# Surrogate-model predictions for materials that may not exist (not first-principles results)

[ML-r2SCAN+rVV10 with HSE06 band edges] I41/amd NbBO4(100) on Ia-3 Gd2O3(110) (remark: 4f levels left out): band offset VBM(NbBO4) − VBM(Gd2O3) = -0.63 eV
[ML-r2SCAN+rVV10 with HSE06 band edges] R-3m B(01-12) on Fd-3m MgIn2S4(100): band offset VBM(B) − VBM(MgIn2S4) = 1.82 eV
[ML-r2SCAN+rVV10 with HSE06 band edges] strontium nitride bromide (10-14) with a CaMg2Sb2(0001) overlayer: band offset VBM(CaMg2Sb2) − VBM(Sr2NBr) = 1.34 eV
[ML-r2SCAN+rVV10 with HSE06 band edges] zinc germanium nitride (010) with a rhombohedral barium titanate (11-20) overlayer: band offset VBM(BaTiO3) − VBM(ZnGeN2) = -1.80 eV
[ML-r2SCAN+rVV10 with HSE06 band edges] calcium dialuminate (100) with a La2Pd2O5(110) overlayer: band offset VBM(La2Pd2O5) − VBM(CaAl4O7) = 1.77 eV
[ML-r2SCAN+rVV10 with HSE06 band edges] Cs2HgO2(001) with a strontium telluride (100) overlayer: band offset VBM(SrTe) − VBM(Cs2HgO2) = 1.01 eV
[ML-r2SCAN+rVV10 with HSE06 band edges] thorium diselenide (001) with a disilicon dinitride oxide (110) overlayer: band offset VBM(Si2N2O) − VBM(ThSe2) = -1.76 eV
[ML-r2SCAN+rVV10 with HSE06 band edges] tin disulfide (0001) with a Bi2GeTe4(0001) overlayer: band offset VBM(Bi2GeTe4) − VBM(SnS2) = 1.96 eV
[ML-r2SCAN+rVV10 with HSE06 band edges] hafnium oxide (010) [Pbca] with a potassium magnesium fluoride (100) overlayer, coincidence cell 2: band offset VBM(KMgF3) − VBM(HfO2) = -2.36 eV
[ML-r2SCAN+rVV10 with HSE06 band edges] gallium arsenide (100) with a zinc diselenide (110) overlayer, coincidence cell 2: band offset VBM(ZnSe2) − VBM(GaAs) = -0.24 eV
[ML-r2SCAN+rVV10 with HSE06 band edges] barium orthostannate (001) with a zinc metagermanate (0001) overlayer: band offset VBM(ZnGeO3) − VBM(Ba2SnO4) = -1.15 eV
[ML-r2SCAN+rVV10 with HSE06 band edges] hexagonal cadmium selenide (10-10) with a LaAsTe(001) overlayer: band offset VBM(LaAsTe) − VBM(CdSe) = 1.27 eV
[ML-r2SCAN+rVV10 with HSE06 band edges] zinc germanium phosphide (110) with an yttrium fluorosulfide (10-10) overlayer: band offset VBM(YSF) − VBM(ZnGeP2) = -1.65 eV
[ML-r2SCAN+rVV10 with HSE06 band edges] Fm-3m ZrO2(110) on P42/mnm SnO2(100): band offset VBM(ZrO2) − VBM(SnO2) = 0.51 eV
[ML-r2SCAN+rVV10 with HSE06 band edges] Pn-3m Cu2O(111) on P42/mcm AgTaF6(102): band offset VBM(Cu2O) − VBM(AgTaF6) = 2.14 eV
[ML-r2SCAN+rVV10 with HSE06 band edges] P-3m1 SnSe2(0001) on Fm-3m CdO(100): band offset VBM(SnSe2) − VBM(CdO) = -0.30 eV
[ML-r2SCAN+rVV10 with HSE06 band edges] barium stannate (100) with a tantalum(V) nitride (110) overlayer: band offset VBM(Ta3N5) − VBM(BaSnO3) = 1.73 eV
[ML-r2SCAN+rVV10 with HSE06 band edges] MgAs4(100) with a Ba2TiSi2O8(100) overlayer: band offset VBM(Ba2TiSi2O8) − VBM(MgAs4) = -3.81 eV
[ML-r2SCAN+rVV10 with HSE06 band edges] copper gallium diselenide (101) with an InGaN2(100) [wurtzite (11-20)] overlayer: band offset VBM(InGaN2) − VBM(CuGaSe2) = -0.65 eV
[ML-r2SCAN+rVV10 with HSE06 band edges] RbDyO2(0001) with a cubic zinc sulfide (110) overlayer (remark: 4f levels left out): band offset VBM(ZnS) − VBM(RbDyO2) = -2.75 eV
[ML-r2SCAN+rVV10 with HSE06 band edges] 4H silicon carbide (11-20) with a CaZn2P2(0001) overlayer: band offset VBM(CaZn2P2) − VBM(SiC) = 0.73 eV
[ML-r2SCAN+rVV10 with HSE06 band edges] Fm-3m NaCl(100) on F-43m BN(110), fit 2: band offset VBM(NaCl) − VBM(BN) = 0.02 eV
[ML-r2SCAN+rVV10 with HSE06 band edges] yttrium phosphate (110) with a cesium chloride (110) overlayer: band offset VBM(CsCl) − VBM(YPO4) = 0.83 eV
[ML-r2SCAN+rVV10 with HSE06 band edges] indium nitride (10-10) with a Th2N2Te(101) overlayer, coincidence cell 2: band offset VBM(Th2N2Te) − VBM(InN) = 0.99 eV
[ML-r2SCAN+rVV10 with HSE06 band edges] hexagonal silicon nitride (10-10) with a magnesium chloride (0001) overlayer: band offset VBM(MgCl2) − VBM(Si3N4) = -2.15 eV
[ML-r2SCAN+rVV10 with HSE06 band edges] strontium metatantalate (001) with a VFeSb(110) overlayer: band offset VBM(VFeSb) − VBM(SrTa2O6) = 3.65 eV
[ML-r2SCAN+rVV10 with HSE06 band edges] 4H silicon carbide (11-20) with a barium fluoride (111) overlayer: band offset VBM(BaF2) − VBM(SiC) = -5.29 eV
[ML-r2SCAN+rVV10 with HSE06 band edges] molybdenum diselenide (0001) with a zinc germanium arsenide (110) overlayer, coincidence cell 2: band offset VBM(ZnGeAs2) − VBM(MoSe2) = 0.20 eV
[ML-r2SCAN+rVV10 with HSE06 band edges] InGaO3(0001) with a lanthanum oxytelluride (101) overlayer: band offset VBM(La2O2Te) − VBM(InGaO3) = 3.67 eV
[ML-r2SCAN+rVV10 with HSE06 band edges] Pca21 HfO2(100) on P-4m2 AlGaAs2(001) [zincblende (100)]: band offset VBM(HfO2) − VBM(AlGaAs2) = -3.99 eV
[ML-r2SCAN+rVV10 with HSE06 band edges] cubic carbon(110) with a Ba2ZrS4(001) overlayer: band offset VBM(Ba2ZrS4) − VBM(C) = -0.27 eV
[ML-r2SCAN+rVV10 with HSE06 band edges] F-43m BN(110) on Pmna PdP2O6(010): band offset VBM(BN) − VBM(PdP2O6) = 0.81 eV